rhombohedral Ba4Ga7Ge2 (barium gallium germanide) (#166) / ML-r²SCAN / plasma energy: 2.58 eV
triclinic Na9Tb8F33 (sodium terbium fluoride) (#1) / ML-r²SCAN / shear modulus: 34.8 GPa
tetragonal CsAgH2 (cesium silver hydride) (#122), (100)-oriented surface / ML-r²SCAN / E_vac − E_VBM: 3.97 eV
tetragonal intermetallic Ni5Rh4Hg2 (#139), (001)-oriented surface / ML-r²SCAN / Cl adsorption energy (r2SCAN): -0.11 eV
Cmcm V2B3 (010)/Pmc21 AlInN2 (110) [wurtzite (10-10)] Schottky contact / ML-r²SCAN+rVV10 with HSE06 band edges (remark: this method failed a lab check) / φBn: 0.22 eV
non-crystalline GaSiAsTeSe (atomic ratio Ga:Si:As:Te:Se = 12:9:18:48:13) / ML-HSE (remark: a learned potential made the glass) / estimated gap without tail states: 1.58 eV
orthorhombic Sr16Zn16OTe31 (#35), (100)-oriented surface / ML-r²SCAN / specific surface energy: 0.41 J m-2
AgGdGe2S6 (C2/c) / ML-r²SCAN / E_f: -0.81 eV per atom